Estimates for ideal, clean interfaces

TiB2(0001) [P6/mmm] grown on GdGaO3(100) [Pnma]
functional: ML-predicted r²SCAN+rVV10
remark: this method failed a lab check: work of separation
work per unit area to separate the interface into two free surfaces: 3.5 J/m²

Y2C(0001) [R-3m] grown on TbMg(110) [Pm-3m]
functional: ML-predicted r²SCAN+rVV10
work per unit area to separate the interface into two free surfaces: 1.64 J/m²

W(110) [Pm-3n] grown on LaPb3(110) [Pm-3m]
functional: ML-predicted r²SCAN+rVV10
work per unit area to separate the interface into two free surfaces: 2.7 J/m²

VTc(110) [Pm-3m] grown on CuAlTe2(110) [I-42d]
functional: ML-predicted r²SCAN+rVV10
remark: this method failed a lab check: work of separation
work per unit area to separate the interface into two free surfaces: 2.25 J/m²

Mo(110) [Im-3m] grown on Ag3AsS4(010) [Pmn2_1]
functional: ML-predicted r²SCAN+rVV10
remark: this method failed a lab check: work of separation
work per unit area to separate the interface into two free surfaces: 2.66 J/m²

P-31c Ti6O(10-10) on Fd-3m LuIr2(111)
functional: ML-predicted r²SCAN+rVV10
work per unit area to separate the interface into two free surfaces: 5.46 J/m²

CoGa3(111) [P4_2/mnm] grown on Mo(111) [Im-3m]
functional: ML-predicted r²SCAN+rVV10
work per unit area to separate the interface into two free surfaces: 3.86 J/m²

Pnnm OsAs2(010) on P-3m1 SrMg2N2(0001)
functional: ML-predicted r²SCAN+rVV10
work per unit area to separate the interface into two free surfaces: 0.91 J/m²

Pm-3m TiIr3(100) on P63/mmc RhTe(10-10)
functional: ML-predicted r²SCAN+rVV10
work per unit area to separate the interface into two free surfaces: 3.21 J/m²

I4/mmm HfH2(112) on Cmcm YSi(111)
functional: ML-predicted r²SCAN+rVV10
work per unit area to separate the interface into two free surfaces: 1.94 J/m²

TiN(001)/Si3N4(10−10) (α-silicon nitride type) interface
functional: ML-predicted r²SCAN+rVV10
remark: this method failed its lab check
reversible work per unit area to separate the interface into two free surfaces: 1.67 J/m²

ZrSe3(001) [P2_1/m] grown on ZnTe(110) [F-43m]
functional: ML-predicted r²SCAN+rVV10
work per unit area to separate the interface into two free surfaces: 0.21 J/m²

Ac(110) [Fm-3m] grown on InGaN2(100) [Pmc2_1] [wurtzite (11-20)]
functional: ML-predicted r²SCAN+rVV10
remark: this method failed a lab check: work of separation
work per unit area to separate the interface into two free surfaces: 2.56 J/m²

NdGa2(0001) [P6/mmm] grown on NiAl(110) [Pm-3m]
functional: ML-predicted r²SCAN+rVV10
work per unit area to separate the interface into two free surfaces: 2.72 J/m²

Pnma IrSi(011) on R-3m CaCN2(01-12)
functional: ML-predicted r²SCAN+rVV10
remark: this method failed a lab check: work of separation
work per unit area to separate the interface into two free surfaces: 1.46 J/m²

Hf2Te(100) [C2/m] grown on MgTiO3(10-14) [R-3]
functional: ML-predicted r²SCAN+rVV10
remark: this method failed a lab check: work of separation
work per unit area to separate the interface into two free surfaces: 1.34 J/m²